Surrogate-model predictions

{"compound": "WC-type MoP (10-10)/L10 NbIr (101) junction", "method": "ML-estimated r2SCAN+rVV10", "work of separation [J/m²]": 3.69}
{"compound": "R3c BiAlO3(11-20) on R-3m KErS2(0001)", "method": "ML-estimated r2SCAN+rVV10", "work of separation [J/m²]": 0.46}
{"compound": "Na (110)/Pt-ended PtCoO2 (0001)", "method": "ML-estimated r2SCAN+rVV10", "remark": "this method has passed no lab check, and failed one on pairs that react", "work of separation [J/m²]": 2.32}
{"compound": "hexagonal Nb2AlC (0001)/tetragonal Cu2HgGeS4 (001) junction", "method": "ML-estimated r2SCAN+rVV10", "remark": "this method failed a lab check: work of separation", "work of separation [J/m²]": 3.6}
{"compound": "trigonal SnS2 (0001)/rhombohedral RbIO3 (11-20) junction", "method": "ML-estimated r2SCAN+rVV10", "work of separation [J/m²]": 0.24}
{"compound": "hexagonal Ru (10-11)/bcc Cr (110) junction", "method": "ML-estimated r2SCAN+rVV10", "work of separation [J/m²]": 5.21}
{"compound": "orthorhombic Pt3Ge2 (100)/orthorhombic SrSn (010) junction", "method": "ML-estimated r2SCAN+rVV10", "work of separation [J/m²]": 1.98}
{"compound": "orthorhombic Ca2SnO4 (010)/tetragonal AuI (001) junction", "method": "ML-estimated r2SCAN+rVV10", "work of separation [J/m²]": 0.38}
{"compound": "hexagonal ZrB2 (0001)/cubic Fe (100) junction", "method": "ML-estimated r2SCAN+rVV10", "work of separation [J/m²]": 5.05}
{"compound": "Im-3m Na(110) on Cc Cu2SiS3(010)", "method": "ML-estimated r2SCAN+rVV10", "remark": "this method failed a lab check: work of separation", "work of separation [J/m²]": 1.19}
{"compound": "Fm-3m Ir2P(100) on P42/mmc PtS(101)", "method": "ML-estimated r2SCAN+rVV10", "remark": "this method failed a lab check: work of separation", "work of separation [J/m²]": 2.52}
{"compound": "cubic LaRh2 (111)/CsCl-type NdCd (100) junction", "method": "ML-estimated r2SCAN+rVV10", "work of separation [J/m²]": 2.81}
{"compound": "oP10-CrB4 (101)/L10 NbIr (100) junction", "method": "ML-estimated r2SCAN+rVV10", "work of separation [J/m²]": 4.14}
{"compound": "Li (110)/TiSi (001)", "method": "ML-estimated r2SCAN+rVV10", "remark": "this method has passed no lab check, and failed one on pairs that react", "work of separation [J/m²]": 1.88}
{"compound": "Pm-3m Cu3Au(111) on Pm-3m LaZn(110)", "method": "ML-estimated r2SCAN+rVV10", "work of separation [J/m²]": 2.51}
{"compound": "orthorhombic HfSi (001)/orthorhombic SrZnO2 (001) junction", "method": "ML-estimated r2SCAN+rVV10", "remark": "this method failed a lab check: work of separation", "work of separation [J/m²]": 1.81}
{"compound": "Ir (111)/Ti-ended Ti2AlC (0001)", "method": "ML-estimated r2SCAN+rVV10", "remark": "this method has passed no lab check, and failed one on pairs that react", "work of separation [J/m²]": 6.23}
{"compound": "cubic SrMg (100)/orthorhombic Cr3C2 (001) junction", "method": "ML-estimated r2SCAN+rVV10", "work of separation [J/m²]": 2.34}
{"compound": "rhombohedral PdCoO2 (0001)/chalcopyrite AgGaTe2 (101) junction", "method": "ML-estimated r2SCAN+rVV10", "remark": "this method failed a lab check: work of separation", "work of separation [J/m²]": 2.65}
{"compound": "Pm-3m YZn(111) on Fm-3m Au(111)", "method": "ML-estimated r2SCAN+rVV10", "work of separation [J/m²]": 3.35}
{"compound": "tetragonal TaO2 (110)/monoclinic Ni3Sn4 (001) junction", "method": "ML-estimated r2SCAN+rVV10", "work of separation [J/m²]": 1.19}
{"compound": "cubic CdSe (100)/tetragonal SrS2 (112) junction", "method": "ML-estimated r2SCAN+rVV10", "work of separation [J/m²]": 0.63}
{"compound": "cubic Mo3Ga (111)/orthorhombic SrGa2Te4 (010) junction", "method": "ML-estimated r2SCAN+rVV10", "remark": "this method failed a lab check: work of separation", "work of separation [J/m²]": 1.52}
{"compound": "hexagonal Tb (0001)/hexagonal ScB2 (0001) junction", "method": "ML-estimated r2SCAN+rVV10", "work of separation [J/m²]": 4.27}